Machine-learning estimates, not calculations

{"compound": "4H-SiC", "system": "P_Si substitution paired with a K_i interstitial", "method": "ML-estimated HSE06", "remark": "shallow levels aren't counted", "E(+2/0) − E_VBM [eV]": 2.77}